ML estimates for materials that may not exist (not simulated directly)

compound & symmetry & functional & imaginary part of the interband dielectric function at 3 eV \\
\hline
intermetallic CaLa2Mg2Al7 & #166 & ML-DFT (r2SCAN) & 15.2 \\
SnCoTe4 (tin cobalt telluride) & #12 & ML-r2SCAN+rVV10 & 13.8 \\